Machine-learning estimates, not calculations

| crystal | space group | case | method | remark | result |
|---|---|---|---|---|---|
| wurtzite gallium(III) nitride | No. 186 | $\mathrm{H_{i}}$-$\mathrm{Mo_{Ga}}$ complex | ML-predicted hybrid DFT (HSE06) | shallow levels aren't counted | (+/2+) double donor level above the valence band 1.71 eV |
| θ-aluminium oxide | No. 12 | $\mathrm{W_{Al}}$-$\mathrm{Ga_{Al}}$ complex | estimated hybrid DFT (HSE06) | shallow levels aren't counted | (2+/3+) triple donor level above the valence band 1.74 eV |